Calculated results with some random noise added

## gallium(III) oxide [C2/m, no. 12], diffusion of interstitial Ni, β-phase, 1+ charge state, unpaired electrons: 1
approximate r2SCAN results
[0 1 0] migration barrier: 0.07 eV

## aluminum oxide [R-3c, no. 167], F–vacancy pair moving on the O sublattice, corundum, 3+ charge state
approximate HSE06 results
remark: The guest and the vacancy have formal charges of one sign, so they may repel, and be kept together only by the definition
three-dimensional migration energy: 1.68 eV